These calculated values have been blurred a little, so none is exact

1. SiC [P63mc], O migration by the vacancy mechanism, 4H, on C's site, paired with a vacancy of C, charge +2: approximate r2SCAN hopping barrier for long-range diffusion (within the (0 0 1) plane) 3.98 eV
2. zinc-blende ZnS [F-43m], Al_Zn substitutional defect and a single Cl atom replacing S side by side: approximate HSE06 (remark: the host may rearrange around Al_Zn–Cl_S(0)) binding energy (positive if they attract) (between neutral defects) 0.47 eV
3. HfZrO4 [Pc], substitutional Al on the Zr sublattice, an ordered alloy: approximate HSE06 thermodynamic charge transition level (0/-1) from the valence band 1.04 eV
4. monoclinic ZrO2 [P21/c], extra, interstitial H atom beside C in place of one O atom: approximate HSE06 (remark: C_O–H_i(+7) may not be converged; C_O–H_i(+5) may not be converged) E(+7/+5) − E_VBM 2.04 eV
5. monoclinic HfO2 [P21/c], S on the O sublattice in the first coordination shell of substitutional Zr on the Hf site: approximate HSE06 transition level above valence band (+4/+2) 1.37 eV
6. rock-salt MgO, nearest-neighbor pair of a H atom at an interstitial site and a vacant O site: approximate HSE06 energy gain upon v_O(+2) + H_i(+1) → v_O–H_i(+3) -0.31 eV
7. SrTiO3 [I4/mcm], Br(i) with charge -1, tetragonal: approximate HSE06 (remark: r2SCAN's barrier changed by +0.34 eV from the smaller supercell to the larger, so it may not be converged in the cell's size) migration enthalpy (in all three dimensions) 2.12 eV
8. crystalline InGaZnO4, with Ga and Zn ordered in rows, Li_Zn-V_Zn complex: approximate HSE06 transition level below conduction band (-2/-3) 1.42 eV
9. rhombohedral LiTaO3, +3 state of interstitial In atoms: approximate r2SCAN migration barrier (within the (0 0 1) plane) 3.64 eV
10. α-quartz SiO2, nearest-neighbor pair of interstitial H and a Zr atom occupying a Si site: approximate HSE06 defect-pair binding energy for Zr_Si(0) + H_i(-1) → Zr_Si–H_i(-1) 0.8 eV
11. bixbyite Sc2O3, nitrogen on the oxygen site next to zirconium replacing a scandium atom: approximate HSE06 binding energy (positive if they attract) (N_O(0) + Zr_Sc(+1) → N_O–Zr_Sc(+1)) -0.03 eV
12. β-Si3N4, Si on the N site next to a V_N vacancy: approximate HSE06 binding energy (positive if they attract) (Si_N(+1) + v_N(+1) → Si_N–v_N(+2)) 0.14 eV
13. Al2O3 [R-3c], +3 state of the interstitial Ga atom, corundum: approximate r2SCAN migration enthalpy (in all three dimensions) 2.63 eV
14. β-Ga2O3, one C atom in place of a host O atom with Cl occupying one O site as its nearest neighbour: approximate HSE06 pair binding energy (C_O(-2) + Cl_O(+1) → C_O–Cl_O(-1)) 1.18 eV
15. C [Fd-3m], Na migration by the interstitial mechanism, diamond-cubic, charge +1: approximate HSE06 migration barrier (in all three dimensions) 2.16 eV
16. Si2N2O [Cmc21], P migration by the interstitial mechanism, orthorhombic, charge +1: approximate HSE06 long-range migration barrier (along [0 0 1]) 0.65 eV
17. Cu2O [Pn-3m], +2 state of the Zn interstitial, cuprite: approximate r2SCAN (remark: In r2SCAN a form with the displaced host atom further from the guest, or the host further rearranged, lies up to 0.1 eV below the lowest compact form; The lowest form's or the saddle's largest moves, in the smaller cell and then in HSE06, add up to over 0.8 Å, so HSE06's value is less sure) migration barrier (in all three dimensions) 0.11 eV
18. rutile SnO2, complex of Ta on the Sn site and a vacancy on the Sn site: approximate HSE06 (remark: Ta_Sn–v_Sn can rearrange into a lower defect; v_Sn(-4) may not be converged; v_Sn can rearrange into a lower defect) complex binding energy, Ta_Sn(+1) + v_Sn(-4) → Ta_Sn–v_Sn(-3) 3.37 eV
19. wurtzite GaN, substitutional lithium on the gallium sublattice paired with a fluorine atom at an interstitial site: approximate HSE06 (remark: Li_Ga–F_i(0) can rearrange into a lower defect; Li_Ga–F_i can rearrange into a lower defect; F_i can rearrange into a lower defect) binding energy (positive if they attract) (Li_Ga(-1) + F_i(+1) → Li_Ga–F_i(0)) 2.19 eV
20. ZnTe [F-43m], Al atom occupying a Zn site next to a H_i interstitial: approximate HSE06 complex binding energy for total charge +2 -0.35 eV
21. BN, Zn(i) with charge +2, hexagonal: approximate r2SCAN energy barrier for diffusion (excluding formation) (within the (0 0 1) plane) 0.31 eV
22. 2H-WSe2 [P63/mmc], P_Se-V_Se pair: approximate HSE06 binding energy associated with P_Se(0) + v_Se(0) → P_Se–v_Se(0) -0.02 eV
23. bixbyite In2O3, C on O's site next to Ga on In's site: approximate HSE06 (remark: the host may rearrange around C_O(+4)) charge-conserving binding energy for C_O(+4) + Ga_In(0) → C_O–Ga_In(+4) 1.06 eV
24. CaF2 [Fm-3m], interstitial Cu diffusion, fluorite-type, charge +1: approximate HSE06 migration barrier (in all three dimensions) 1.7 eV
25. zinc-blende GaAs, Be on Ga's site next to Si on Ga's site: approximate HSE06 E_B (neutral) 1.67 eV
26. zinc-blende ZnSe, Sn on Zn moving with a neighbouring V_Zn, q = 0: approximate HSE06 migration barrier (in all three dimensions) 1.69 eV
27. silicon, complex of substitutional Ge on the Si sublattice and Te substituting for Si: approximate HSE06 +2/+1 level relative to the VBM 0.84 eV
28. GeO2, Ar on interstitial sites carrying total charge 0, rutile: approximate r2SCAN migration barrier (along [0 0 1]) 0.27 eV
29. wurtzite AlN, one Ti atom in place of a host Al atom and Zn on the Al sublattice side by side: approximate HSE06 reaction energy gain for Ti_Al(+1) + Zn_Al(-1) → Ti_Al–Zn_Al(0) 0.08 eV
30. wurtzite ZnO, interstitial Li atom immediately neighbouring the N_O substitutional defect: approximate HSE06 +1/0 charge-state transition energy above the VBM 0.9 eV
31. molybdenite (MoS2) [P63/mmc], substitutional Re on the Mo site in the first coordination shell of the H_i defect: approximate HSE06 charge transition level (+2/0) below the conduction band minimum 1.2 eV
32. hexagonal La2O3, complex of a F_O substitution and the La vacancy: approximate HSE06 (remark: F_O–v_La can rearrange into a lower defect) ε(-2/-3) referenced to the valence band edge 5.54 eV